Properties predicted by machine learning for materials that may not exist

With ML-r2SCAN, we obtain for FrLiHfZr₃O₉ [Cmce, no. 64] an electronic dielectric constant of 3.61.
Calculations on SmCd₂ [P6/mmm, no. 191] with ML-r2SCAN (remark: 4f levels left out) yield an estimated band gap Eg of 0.00 eV.
Calculations on SrZnIn₂ [Cmcm, no. 63] with ML-r2SCAN yield a ρ(300 K) of 26.2 uOhm cm.
With an ML model of a learned potential, we obtain for amorphous Ta₂O₅–Sc₂O₃ (75 mol% Ta₂O₅, 25 mol% Sc₂O₃) a density ρ of 6.09 g/cc.
Calculations on PbCd15Nb32O96 [C2] with ML-r2SCAN yield a formation energy of -2.60 eV per atom.
Calculations on GeSiTe₃ [P-1, no. 2] with ML-r2SCAN (remark: without LO-TO splitting) yield an ω_max(Γ) of 447 cm^-1.
Calculations on a (116) slab of PdCu₂Be₆ [I4₁/amd, no. 141] with ML-PBEsol yield a vacuum work function of 4.95 eV.
With ML-r2SCAN with HSE06 band edges, we obtain for Se on Br's site in SrTlO2Br [Cmcm] (remark: further charges may be stable) an ε(+/0) − Ev of 0.88 eV.
With ML-r2SCAN+rVV10, we obtain for monoclinic HfS₃ (001)/L10 MnPt (001) (remark: this method failed a lab check) a work of separation (WoS) of 2.04 J/m².
Calculations on TlLi₂Pb₃Mg₃In₃Se₁₂ [I222, no. 23] with ML-r2SCAN yield an electronic dielectric constant of 8.0.
Calculations on monolayer MoSe₂ supported on WSi₂ (110) with ML-r2SCAN+rVV10 yield a work of adhesion W_adh for rigid separation of 0.84 J/m².
With ML-r2SCAN, we obtain for the In_Cu–Cu_In double antisite in Cu₆InO₈ [Fm-3m, no. 225] (charge: 0) a swap energy ΔE_swap for two nearby atoms of 1.12 eV.
Calculations on orthorhombic PtGeSe (010)/cubic PbSe (110) with ML-r2SCAN+rVV10 (remark: this method failed a lab check) yield a work of separation (WoS) of 0.67 J/m².
With ML-r2SCAN, we obtain for a (010) slab of HoZnPO [P1, no. 1] (from the bulk band edges) (remark: 4f levels left out) an ionization potential (IP) of 4.41 eV.
Calculations on a Ti/c-BN (001) stack with ML-r2SCAN with HSE06 band edges (remark: this method failed a lab check) yield a barrier height ΦBn of 3.09 eV.
Calculations on the neutral silicon vacancy in NaSi₂N₃ [Imm2, no. 44] (Si-rich) with ML-r2SCAN yield a ΔEf of 9.50 eV.
With ML-r2SCAN and r2SCAN+rVV10, we obtain for ordered Cd₀.₅Zn₀.₅Se [P-4m2, no. 115] an electronic dielectric constant of 6.53.
Calculations on a (10-10) slab of Ni₂₅Si₉ [P-3, no. 147] with ML-r2SCAN yield a surface energy per unit area of 2.21 J/m².
With ML-DD-r2SCANH with spin-orbit coupling, we obtain for ordered Mg₀.₇₅Cd₀.₂₅Te [I23, no. 197] an estimated band gap Eg of 3.22 eV.
Calculations on amorphous Ta₀.₉₁Ti₀.₀₉O₁.₆₁N₀.₅₆ with an ML model of a learned potential yield a density ρ of 6.09 g/cc.
Calculations on a HfGa₃/InAs (001) stack with ML-r2SCAN yield an interface energy E_int of 0.77 J/m².
Calculations on a (113) slab of Ti₅VCo₄ [P4/mmm, no. 123] with ML-PBEsol yield a vacuum work function of 3.90 eV.
With ML-PBE0, we obtain for Ba₃NiSb₂O₉ [P2, no. 3] a formation energy of -2.14 eV per atom.
Calculations on enargite-type Cu₃PSe₄ (110) contacted by bcc Li (100) with ML-r2SCAN+rVV10 with HSE06 band edges (remark: this method failed a lab check) yield a barrier height ΦBn of 0.31 eV.